Machine-learning estimates, not calculations

| Crystal | Method | Separation work [J/m^2] |
|---|---|---|
| LaMg(110) on top of Y2C3(110) | ML-r²SCAN+rVV10 | 2 |
| Sn(110) on top of Ti3InN(110) | ML-r²SCAN+rVV10 | 3.4 |